Values estimated by a neural network for materials that may not exist (not simulated directly)

We ran ML-r2SCAN meta-GGA on the (Mo_Hf + Hf_Mo) defect complex in Hf₃Mo in Pmmn (charge: 0) and found that its E_f (close antisite pair) is 0.89 eV.
When B/Cu site exchange in tetragonal Cu16AlB15Se32 in I-4 (charge: 0) is calculated with ML-r2SCAN+rVV10, the E_f (close antisite pair) is 2.04 eV.
When Nb and Mo on each other's sites in Nb3MoN6 in Pmc21 (charge: 0) is calculated with ML-r2SCAN meta-GGA, the E_f (close antisite pair) is -0.08 eV.
When the (Mn_Ta + Ta_Mn) defect complex in AlGdMn₂Ta in R-3m (charge: 0) is calculated with ML-r2SCAN meta-GGA, the E_f (close antisite pair) is 0.59 eV.
We ran ML-r2SCAN meta-GGA on the (Mg_Ba + Ba_Mg) defect complex in BaMgSn in Pnma (charge: 0) and found that its E_f (close antisite pair) is 1.71 eV.
We ran ML-r2SCAN+rVV10 on the (Co_P + P_Co) defect complex in BCo₆P in C2 (charge: 0) and found that its E_f (close antisite pair) is 1.11 eV.
When the (Si_Zn + Zn_Si) defect complex in O₅SiSnZn in Pcca (charge: 0) is calculated with ML-r2SCAN meta-GGA, the E_f (close antisite pair) is 2.60 eV.
When the (Au_Sb + Sb_Au) defect complex in Au₆Pr₃Sb₅ in Pmmn (charge: 0) is calculated with ML-r2SCAN meta-GGA, the E_f (close antisite pair) is 1.36 eV.